Calculated results with some random noise added

monoclinic HfO2, nearest-neighbor pair of Sr replacing a Hf atom and Sr in place of one Hf atom | approximate HSE06 (remark: the host may rearrange around Sr_Hf–Sr_Hf(-2); the host may rearrange around Sr_Hf(0)) | binding energy for Sr_Hf(-2) + Sr_Hf(0) → Sr_Hf–Sr_Hf(-2): 1.29 eV